Surrogate-model predictions

Compound & Case & Theory & Association energy for Si_Y⁺¹ + Sn_Y⁺¹ ⇌ (Si_Y-Sn_Y)⁺² (positive = bound) [eV] \\
\hline
cubic Y2O3 & Sn–Si complex (Sn_Y–Si_Y) & ML-estimated HSE06 & 0.4 \\